* a-Al₂O₃-P₂O₅-ZrO₂ (27.7 mol% P₂O₅ and 21.4 mol% ZrO₂, balance Al₂O₃): ML-r²SCAN (remark: a learned potential made the glass) static k value 7.45
* a-Ta₄₂Te₄₁Se₁₇: ML-r²SCAN (remark: a learned potential made the glass) static k value 19.0
* a-Al₂O₃-P₂O₅-B₂O₃ (16 mol% P₂O₅ and 13 mol% B₂O₃, balance Al₂O₃): ML-r²SCAN (remark: a learned potential made the glass) static k value 6.61
* amorphous Y₂O₃-doped HfO₂ (4.2 mol% Y₂O₃): ML-r²SCAN (remark: a learned potential made the glass) static k value 19.2
* a-Se₇₁P₂₁S₈: ML-r²SCAN (remark: a learned potential made the glass) static k value 9.2
* a-WO₃-ZnO (48 mol% ZnO, balance WO₃): ML-r²SCAN (remark: a learned potential made the glass) static k value 11.2
* a-Se₅₂Sb₂₅As₁₈Ge₅: ML-r²SCAN (remark: a learned potential made the glass) static k value 18.7
* a-Al₀.₃₉W₀.₃₁Si₀.₂₅Mg₀.₀₅O₁.₇₁N₀.₂₃: ML-r²SCAN (remark: a learned potential made the glass) static k value 7.8
* a-Y₂O₃-Ta₂O₅-SiO₂ (30.5 mol% SiO₂ and 17.8 mol% Ta₂O₅, balance Y₂O₃): ML-r²SCAN (remark: a learned potential made the glass) static k value 16.3
* a-HfO₂-Al₂O₃-Nb₂O₅-SiO₂ (20 mol% Al₂O₃, 13.3 mol% Nb₂O₅ and 5.3 mol% SiO₂, balance HfO₂): ML-r²SCAN (remark: a learned potential made the glass) static k value 16.0
* amorphous N81La12Al7 oxide: ML-r²SCAN (remark: a learned potential made the glass) static k value 8.3
* a-ZrO₂-La₂O₃-Y₂O₃ (26.1 mol% La₂O₃ and 4.6 mol% Y₂O₃, balance ZrO₂): ML-r²SCAN (remark: a learned potential made the glass) static k value 24.2
* a-TiO₂-HfO₂-Al₂O₃ (43.2 mol% HfO₂ and 8.1 mol% Al₂O₃, balance TiO₂): ML-r²SCAN (remark: a learned potential made the glass) static k value 21.0
* amorphous Zn41Y24W18Si17 oxide: ML-r²SCAN (remark: a learned potential made the glass) static k value 13.0
* a-ZrO₂-Al₂O₃-HfO₂-SiO₂ (15.7 mol% HfO₂, 14.6 mol% SiO₂ and 12.4 mol% Al₂O₃, balance ZrO₂): ML-r²SCAN (remark: a learned potential made the glass) static k value 16.6
* a-Sb₃₀Ca₂₉Se₂₅S₁₆: ML-r²SCAN (remark: a learned potential made the glass) static k value 23.1
* a-MgO-Ga₂O₃-P₂O₅-ZnO (16.3 mol% Ga₂O₃, 14.4 mol% P₂O₅ and 14.4 mol% ZnO, balance MgO): ML-r²SCAN (remark: a learned potential made the glass) static k value 8.9
* a-Si₀.₈₄Zr₀.₁₁Al₀.₀₅O₀.₈₇N₀.₇₄: ML-r²SCAN (remark: a learned potential made the glass) static k value 7.7
* a-Se₅₇Si₂₅S₁₅Te₃: ML-r²SCAN (remark: a learned potential made the glass) static k value 5.94
* amorphous Hf64Sr36 oxide: ML-r²SCAN (remark: a learned potential made the glass) static k value 15.9
* amorphous Al47Ti34Zr13Bi6 oxide: ML-r²SCAN (remark: a learned potential made the glass) static k value 17.6
* amorphous O61Si39 oxide: ML-r²SCAN (remark: a learned potential made the glass) static k value 4.78
* amorphous Hf38Mg36Al26 oxide: ML-r²SCAN (remark: a learned potential made the glass) static k value 13.6
* amorphous B₂O₃/Al₂O₃-doped SiO₂ (4.9 mol% B₂O₃ and 3.2 mol% Al₂O₃): ML-r²SCAN (remark: a learned potential made the glass) static k value 3.84
* a-Zr₀.₈₁Sn₀.₁₉O₁.₄₅N₀.₃₆: ML-r²SCAN (remark: a learned potential made the glass) static k value 24.4
* amorphous Ti46Zr26Y22Ta6 oxide: ML-r²SCAN (remark: a learned potential made the glass) static k value 24.8
* amorphous Sn40In30Ga24Zn6 oxide: ML-r²SCAN (remark: a learned potential made the glass) static k value 14.6
* amorphous Sb36As17Se38Te9: ML-r²SCAN (remark: a learned potential made the glass) static k value 29.5
* a-Zr₀.₄₇Hf₀.₃₁Y₀.₂₂O₀.₄N₀.₉₉: ML-r²SCAN (remark: a learned potential made the glass) static k value 26.6
* amorphous Si70W11Al10C9 oxynitride with 20% N: ML-r²SCAN (remark: a learned potential made the glass) static k value 5.59
* amorphous WO₃-doped SiO₂ (2 mol% WO₃): ML-r²SCAN (remark: a learned potential made the glass) static k value 3.76
* amorphous La₂O₃/Ta₂O₅/Al₂O₃-doped TiO₂ (9.3 mol% La₂O₃, 4.1 mol% Ta₂O₅ and 2.9 mol% Al₂O₃): ML-r²SCAN (remark: a learned potential made the glass) static k value 27.9